Estimates for ideal, clean interfaces

the Hf2Ge (211)/SrMg (100) interface was studied in ML-estimated r2SCAN+rVV10, where its interface separation energy equals 2.1 J/m^2. Within ML-estimated r2SCAN+rVV10, the Pt (111)/Nb3S4 (10-10) interface is found to have an interface separation energy of 2.34 J/m^2. Within ML-estimated r2SCAN+rVV10, Pt (111) on top of Sr-terminated SrVO3 (001) (remark: this method has passed no lab check, and failed one on pairs that react) is found to have a work of interfacial separation per unit area of 1.62 J/m^2. Within ML-estimated r2SCAN+rVV10, the ZrW2 (110)/LaCuO3 (11-20) interface is found to have an interface separation energy of 6 J/m^2.